# Surrogate-model predictions

We ran ML-r2SCAN+rVV10 with HSE06 band edges on InF3(0001) covered by Cr2AlC(0001) (remark: this method failed a lab check) and found that its n-type Schottky barrier height is 0.45 eV.

We ran ML-r2SCAN+rVV10 with HSE06 band edges on InGaSb2(100) [zincblende (110)] covered by ScSb(100) (remark: this method failed a lab check) and found that its n-type Schottky barrier height is 0.03 eV.

When ε-GaSe(0001) covered by TiSi2(111) (Fddd) is calculated with ML-r2SCAN+rVV10 with HSE06 band edges (remark: this method failed a lab check), the n-type Schottky barrier height is 0.78 eV.

When InGaN2(010) [wurtzite (10-10)] covered by Ag(111), coincidence cell 2 is calculated with ML-r2SCAN+rVV10 with HSE06 band edges (remark: this method failed a lab check), the n-type Schottky barrier height is 0.37 eV.